# A fitted model's guesses

[ML-DFT (r2SCAN)] Cu3Ga on amorphous HfO2 (remark: a learned potential made the glass; this method failed a lab check): effective work function = 4.02 eV